B<sub>15</sub>Fe<sub>77</sub>Ti<sub>8</sub> metallic glass; ML-r²SCAN (remark: a learned potential made the glass; the modulus is about 15% above a fully relaxed glass's); Young's modulus: 156 GPa